Task: estimate the ML-r2SCAN+rVV10 result for the (001) surface of monoclinic ScSb3S6 (P21/m).
Answer: valence band maximum below the vacuum level 5.9 eV

Q: What does ML-r2SCAN+rVV10 give for the (110) surface of BaHgTe2 (P21/c)?
A: The valence band maximum below the vacuum level is 4.9 eV.

Task: estimate the ML-r2SCAN result for the (110) surface of cubic Ca3Y2Si3O12 (Ia-3d).
Answer: valence band maximum below the vacuum level 5.1 eV

Task: estimate the ML-r2SCAN result for the (02-21) surface of Sr3Mg8V(AsO4)8 (P-3).
Answer: valence band maximum below the vacuum level 3.9 eV

Q: What does ML-r2SCAN+rVV10 give for the (001) surface of monoclinic C9H7AgBF4N7 (P21/m)?
A: The valence band maximum below the vacuum level is 5.8 eV.

Task: estimate the ML-r2SCAN+rVV10 result for the (10-1) surface of monoclinic Zn3TeS2 (Cc).
Answer: valence band maximum below the vacuum level 5.9 eV

Q: What does ML-r2SCAN give for the (111) surface of monoclinic Ba2Cu2HfSe5 (C2/m)?
A: The valence band maximum below the vacuum level is 4.3 eV.

Q: What does ML-r2SCAN give for the (100) surface of Sn4SbI5 (C2/m)?
A: The valence band maximum below the vacuum level is 5.0 eV.

Q: What does ML-r2SCAN give for the (010) surface of monoclinic Ca2C3 (C2/m)?
A: The valence band maximum below the vacuum level is 3.1 eV.

Task: estimate the ML-r2SCAN+rVV10 result for the (310) surface of orthorhombic Li2CuI3 (Cmc21).
Answer: valence band maximum below the vacuum level 5.5 eV

Q: What does ML-r2SCAN give for the (100) surface of SrZn2Ti2O7 (Imm2)?
A: The valence band maximum below the vacuum level is 5.5 eV.

Task: estimate the ML-r2SCAN+U result for the (11-2) surface of double perovskite La2MgMnO6.
Answer: valence band maximum below the vacuum level 6.1 eV

Q: What does ML-r2SCAN give for the (001) surface of orthorhombic CaZr2O5 (Pnma)?
A: The valence band maximum below the vacuum level is 6.7 eV.

Task: estimate the ML-r2SCAN result for the (0001) surface of Be5ZnTe5Se (P3).
Answer: valence band maximum below the vacuum level 5.6 eV

Q: What does ML-r2SCAN give for the (110) surface of walstromite (BaCa2Si3O9)?
A: The valence band maximum below the vacuum level is 6.0 eV.

Q: What does ML-r2SCAN+U give for the (10-1) surface of monoclinic SnV2O6 (C2/c)?
A: The valence band maximum below the vacuum level is 6.4 eV.

Task: estimate the ML-r2SCAN+rVV10 result for the (031) surface of orthorhombic LiMgInS3 (Imm2).
Answer: valence band maximum below the vacuum level 6.0 eV

Task: estimate the ML-r2SCAN result for the (101) surface of CsLi(NO3)2 (P212121).
Answer: valence band maximum below the vacuum level 6.1 eV

Task: estimate the ML-r2SCAN+rVV10 result for the (201) surface of monoclinic Li2SrI4 (C2/m).
Answer: valence band maximum below the vacuum level 6.6 eV

Task: estimate the ML-r2SCAN+U result for the (10-1) surface of monoclinic PrV3O8 (P21/m) (remark: 4f levels left out).
Answer: valence band maximum below the vacuum level 5.6 eV

Task: estimate the ML-r2SCAN result for the (110) surface of Cs2NaGdCl6 (Fm-3m).
Answer: valence band maximum below the vacuum level 7.2 eV

Task: estimate the ML-r2SCAN result for the (010) surface of orthorhombic Y2SbRhO6 (Pmc21).
Answer: valence band maximum below the vacuum level 4.9 eV

Q: What does ML-r2SCAN+rVV10 give for the (001) surface of tetragonal CuIn3Sb2Te2 (P-4m2)?
A: The valence band maximum below the vacuum level is 5.4 eV.

Q: What does ML-r2SCAN give for the (111) surface of K4Li2Mo6O21 (Cmm2)?
A: The valence band maximum below the vacuum level is 6.7 eV.

Q: What does ML-r2SCAN give for the (110) surface of monoclinic Y5Bi2GaSe12 (C2/c)?
A: The valence band maximum below the vacuum level is 5.7 eV.

Task: estimate the ML-r2SCAN result for the (001) surface of tetragonal Cu4ZrO4 (I-42m).
Answer: valence band maximum below the vacuum level 5.1 eV

Task: estimate the ML-r2SCAN result for the (001) surface of tetragonal Ba3Al2O5S (P4/mmm).
Answer: valence band maximum below the vacuum level 4.5 eV

Task: estimate the ML-r2SCAN+rVV10 result for the (010) surface of PrRhS3 (Cmcm) (remark: 4f levels left out).
Answer: valence band maximum below the vacuum level 5.5 eV

Task: estimate the ML-r2SCAN result for the (010) surface of orthorhombic YScAl2O6 (Pmc21).
Answer: valence band maximum below the vacuum level 6.5 eV

Task: estimate the ML-r2SCAN+rVV10 result for the (201) surface of orthorhombic Ca2Cu2HfSe5 (Pbam).
Answer: valence band maximum below the vacuum level 4.8 eV

Task: estimate the ML-r2SCAN result for the (101) surface of tetragonal NaBiS2 (sodium bismuth disulfide) (I41/amd).
Answer: valence band maximum below the vacuum level 4.9 eV

Q: What does ML-r2SCAN+rVV10 give for the (001) surface of Na2CuV2O7 (P42/mnm)?
A: The valence band maximum below the vacuum level is 5.1 eV.